The numbers that follow are not calculations or measurements: all are machine-learned estimates of what the specified method would give. Some random noise has been added.

The table lists the ML-predicted DFT (r2SCAN) interface segregation energy for the O_i defect in the interfacial region of Pt<sub>2</sub>Ge (Fe2P type)/Si(111) (remark: an idealized interface) as -0.1 eV.
Q: What is the ML-predicted DFT (r2SCAN) interfacial segregation energy (energy at the preferred interface site, taking the semiconductor interior as zero) for a single O interstitial at an interface site in the Cr (bcc)/Si(111) stack (remark: an idealized interface)? A: -0.6 eV.
Modelling a single Ga atom replacing Si sitting between the CoSi<sub>2</sub> (fluorite type) film and the SiGe(110) surface (remark: an idealized interface) with ML-predicted DFT (r2SCAN), one finds that the segregation energy (final minus initial energy as the dopant leaves the semiconductor interior for the best interface site) is -0.2 eV.
For a system consisting of the Zn_Si substitutional defect sitting between the a-Al<sub>0.5</sub>Ca<sub>0.5</sub>O<sub>0.91</sub>N<sub>0.23</sub> film and the Si<sub>3</sub>Ge(001) surface (remark: an idealized interface; a learned potential made the glass), the ML-predicted DFT (r2SCAN) segregation energy (best interface site versus semiconductor bulk, negative values favour pile-up) is -0.2 eV.
